At the ML-r2SCAN + spin-orbit coupling level, Si21H19N3O4 (P-1) shows a valence-band spin-splitting energy of 0.00 meV.
According to ML-r2SCAN + spin-orbit coupling, Li5ScO4 (P21/c) has a valence-band spin-splitting energy of 0.00 meV.
According to ML-r2SCAN + spin-orbit coupling, Be7H13BCl3NV (P21) has a valence-band spin-splitting energy of 1.35 meV.
At the ML-r2SCAN + spin-orbit coupling level, NiCs2I4 (P4/mmm) shows a valence-band spin-splitting energy of 0.00 meV.